Estimated by a model fitted to DFT

ML-estimated r2SCAN+rVV10 run on orthorhombic Zr3AlN(001) covered by cubic TiRu(111) finished: W_sep = 4.08 J m⁻²
ML-estimated r2SCAN+rVV10 run on rhombohedral Bi2Se3(0001) covered by trigonal CaMg2As2(0001) finished: W_sep = 0.66 J m⁻²
ML-estimated r2SCAN+rVV10 run on cubic SrTl(110) covered by cubic Ca(111) finished: W_sep = 1.1 J m⁻²
ML-estimated r2SCAN+rVV10 run on I4/mmm In(110) on I41/amd Sn(100) finished: W_sep = 0.93 J m⁻²
ML-estimated r2SCAN+rVV10 run on orthorhombic BiInO3(110) covered by tetragonal MnAl(001) (remark: this method failed a lab check: work of separation) finished: W_sep = 2.28 J m⁻²
ML-estimated r2SCAN+rVV10 run on γ-Sr2GeSe4(010) covered by orthorhombic RbO(001) finished: W_sep = 0.84 J m⁻²
ML-estimated r2SCAN+rVV10 run on orthorhombic Ca2SnO4(010) covered by hexagonal SrAg5(0001) (remark: this method failed a lab check: work of separation) finished: W_sep = 1.8 J m⁻²
ML-estimated r2SCAN+rVV10 run on fcc Au(111) covered by cubic HfRu(110) finished: W_sep = 3.43 J m⁻²
ML-estimated r2SCAN+rVV10 run on rhombohedral LaCuO2(01-12) covered by cubic DyH2(111) (remark: this method failed a lab check: work of separation) finished: W_sep = 1.37 J m⁻²
ML-estimated r2SCAN+rVV10 run on tetragonal GeO2(101) covered by γ′-Cu3Al(100) (remark: this method failed a lab check: work of separation) finished: W_sep = 1.92 J m⁻²
ML-estimated r2SCAN+rVV10 run on R-3m MoB2(10-14) on P-3m1 Sc2C(0001) finished: W_sep = 3.38 J m⁻²
ML-estimated r2SCAN+rVV10 run on P4/mmm FePt(101) on Pm-3m VRh3(100) finished: W_sep = 4.79 J m⁻²
ML-estimated r2SCAN+rVV10 run on Pnma TiB(001) on I4/mmm Sr3Ti2O7(001) (remark: this method failed a lab check: work of separation) finished: W_sep = 1.82 J m⁻²
ML-estimated r2SCAN+rVV10 run on C2/m CoGe(100) on Fm-3m Al(111) finished: W_sep = 2.75 J m⁻²
ML-estimated r2SCAN+rVV10 run on cubic LaAlO3(100) covered by fcc Pb(100) (remark: this method failed a lab check: work of separation) finished: W_sep = 0.79 J m⁻²
ML-estimated r2SCAN+rVV10 run on tetragonal SnF4(001) covered by orthorhombic Y3Ge5(001) (remark: this method failed a lab check: work of separation) finished: W_sep = 1.07 J m⁻²
ML-estimated r2SCAN+rVV10 run on rhombohedral ScAlCO(01-12) covered by hexagonal ZnO(10-10) finished: W_sep = 1.58 J m⁻²
ML-estimated r2SCAN+rVV10 run on cubic HfPdSn(100) covered by cubic TaN(100) (remark: this method failed a lab check: work of separation) finished: W_sep = 2.05 J m⁻²
ML-estimated r2SCAN+rVV10 run on orthorhombic Ru2Si(010) covered by β-W(110) finished: W_sep = 5.5 J m⁻²
ML-estimated r2SCAN+rVV10 run on P42/mnm SnO2(100) on Pnma SrCaSi(001) finished: W_sep = 2.37 J m⁻²
ML-estimated r2SCAN+rVV10 run on Pmmn Cu3Sn(021) on P6/mmm LaCu2(10-11) finished: W_sep = 2.38 J m⁻²
ML-estimated r2SCAN+rVV10 run on tetragonal SnF4(001) covered by cubic MgSe2(100) finished: W_sep = 0.22 J m⁻²
ML-estimated r2SCAN+rVV10 run on Fm-3m Pt(111) on Pm-3m NbRh3(100) finished: W_sep = 5.32 J m⁻²
ML-estimated r2SCAN+rVV10 run on rock-salt NdN(100) covered by cubic La(100) (remark: this method failed a lab check: work of separation) finished: W_sep = 1.81 J m⁻²